Estimated by a model fitted to DFT

[ML-HSE06] HfZrO4 (space group Pc), I on O's site next to interstitial Be, an ordered alloy (remark: shallow levels aren't counted): (-1/-3) charge transition level above the VBM = 5.31 eV
[surrogate HSE06] monoclinic HfO2 (space group P21/c), Y on Hf's site next to interstitial Ni: binding energy E_b for n-type limit, E_F = E_c (> 0 is attractive) = -0.09 eV
[ML-predicted HSE06] cuprite Cu2O (space group #224), migration of the C interstitial, q=+4: migration barrier = 1.4 eV
[ML-HSE06] wurtzite AlN (space group #186), Y atom occupying an Al lattice site neighboring a Lu atom occupying an Al lattice site (YAl–LuAl): binding energy E_b for Lu_Al^{0} + Y_Al^{+1} ⇌ (Lu_Al-Y_Al)^{+1} (> 0 is attractive) = -0.01 eV
[ML-estimated r2SCAN] InP (space group F-43m), Nb migration by the vacancy mechanism, zinc-blende, on In's site, paired with a vacancy of In, charge -1: migration barrier = 1.79 eV
[estimated HSE06] C (space group Fd-3m), S on C's site next to interstitial Ni: binding energy E_b for p-type limit, E_F = E_v (> 0 is attractive) = -2.12 eV
[surrogate HSE06] 4H-SiC (space group #186), Na at an interstitial site neighboring a S atom occupying a C lattice site (Na_i–S_C) (remark: shallow levels aren't counted): (+3/+2) charge transition level above the VBM = 1.91 eV
[estimated HSE06] bixbyite In2O3 (space group #206), Se atom occupying an O lattice site neighboring a Nb atom occupying an In lattice site (SeO–NbIn): binding energy E_b for n-type limit, E_F = E_c (> 0 is attractive) = 0.05 eV
[ML-predicted HSE06] 2H-MoS2, Hf atom occupying a Mo lattice site neighboring a Hf atom occupying a Mo lattice site (HfMo–HfMo): binding energy E_b for n-type limit, E_F = E_c (> 0 is attractive) = -1.44 eV
[ML-predicted HSE06] diamond-cubic Ge (space group #227), substitutional Te impurity neighboring a substitutional Mo impurity (TeGe–MoGe): binding energy E_b for p-type limit, E_F = E_v (> 0 is attractive) = -0.06 eV
[ML-HSE06] hexagonal La2O3, interstitial O neighboring Na at an interstitial site (O_i–Na_i): binding energy E_b for Na_i^{+1} + O_i^{+1} ⇌ (Na_i-O_i)^{+2} (> 0 is attractive) = -0.02 eV
[ML-HSE06] zinc-blende GaAs, K at an interstitial site neighboring a Cl atom occupying an As lattice site (K_i–Cl_As): binding energy E_b for neutral defects (> 0 is attractive) = 0.32 eV
[estimated HSE06] zinc-blende SiGe (space group F-43m), Ag on Ge's site next to P on Ge's site, an ordered alloy (remark: shallow levels aren't counted): (+1/0) charge transition level below the CBM = 0.97 eV
[ML-estimated HSE06] rutile TiO2 (space group #136), migration of the F interstitial, q=-1: migration barrier = 0.68 eV
[ML-predicted HSE06] ordered zinc-blende InGaAs2 (space group #115), diffusion of the F_As-V_As complex, q=+3: migration barrier = 2.2 eV
[estimated HSE06] zinc-blende CdTe (space group F-43m), Br on Te's site next to F on Te's site (remark: shallow levels aren't counted): (+2/0) charge transition level above the VBM = 1.17 eV
[surrogate HSE06] cubic Y2O3 (space group Ia-3), Mo on Y's site next to Sr on Y's site (remark: shallow levels aren't counted): (+1/0) charge transition level above the VBM = 2.81 eV
[estimated HSE06] 2H-WSe2, Si atom occupying a Se lattice site neighboring a C atom occupying a Se lattice site (SiSe–CSe) (remark: shallow levels aren't counted): (-1/-2) charge transition level above the VBM = 1.13 eV
[ML-predicted r2SCAN] rhombohedral LiTaO3 (space group #161), migration of the Co interstitial, q=+2: migration barrier = 1.88 eV
[ML-HSE06] quartz (SiO2) (space group #154), Sc atom occupying a Si lattice site neighboring a C atom occupying an O lattice site (ScSi–CO) (remark: shallow levels aren't counted): (+3/+1) charge transition level above the VBM = 1.71 eV
[surrogate HSE06] monoclinic ZrO2 (space group P21/c), Be on Zr's site next to interstitial Li (remark: shallow levels aren't counted): (+2/+1) charge transition level above the VBM = 0.53 eV
[ML-HSE06] rhombohedral LaAlO3 (space group R-3c), Fe on La's site next to interstitial C (remark: shallow levels aren't counted): (+5/+4) charge transition level above the VBM = 0 eV
[estimated HSE06] alpha-Al2O3 (space group R-3c), Y on Al's site next to interstitial H: binding energy E_b for Y_Al^{0} + H_i^{+1} ⇌ (Y_Al-H_i)^{+1} (> 0 is attractive) = 0.31 eV
[surrogate HSE06] wurtzite GaN, interstitial N neighboring F at an interstitial site (N_i–F_i): binding energy E_b for F_i^{0} + N_i^{+1} ⇌ (F_i-N_i)^{+1} (> 0 is attractive) = 1.53 eV